Values estimated by a neural network for materials that may not exist

ML-r2SCAN+U and HSE06 run on monoclinic PdMgF5 in C2/c, no. 15 finished: electronic dielectric constant = 2.76
ML-r2SCAN+U and HSE06 run on monoclinic CaNiTi2O6 in C2/c, no. 15 finished: electronic dielectric constant = 3.84
ML-r2SCANh run on cubic Gd3Cu3Sb4 in I-43d, no. 220 finished: electronic dielectric constant = 20.9
ML-r2SCAN and r2SCAN+rVV10 run on monoclinic Zn3Te2S in Cc, no. 9 finished: electronic dielectric constant = 7.19
ML-DFT-HSE06 run on orthorhombic Ca2PbS4 in Pnma, no. 62 finished: electronic dielectric constant = 4.74
ML-r2SCAN+U and HSE06 run on Zr7CrO16 in Aem2 finished: electronic dielectric constant = 4.87
ML-r2SCAN+U+rVV10 and HSE06 run on triclinic Ce3CI5 in P-1, no. 2 finished: electronic dielectric constant = 5.95
ML-DFT-r2SCAN run on orthorhombic GdIn3O6 in Pca2_1, no. 29 finished: electronic contribution to the dielectric constant from r2SCAN = 4.52
ML-DFT-HSE06 run on monoclinic RbNaSrLaHSe4 in C2, no. 5 finished: electronic dielectric constant = 4.44
ML-DFT-r2SCAN run on orthorhombic Al2ZrO5 in Pnma, no. 62 finished: electronic dielectric constant = 3.90
ML-DFT-r2SCAN run on tetragonal La2ZnTi2O8 in P-4m2, no. 115 finished: electronic contribution to the dielectric constant from r2SCAN = 4.73
ML-r2SCAN+U and HSE06 run on rhombohedral Co3CrO6 in R-3, no. 148 finished: electronic dielectric constant = 6.14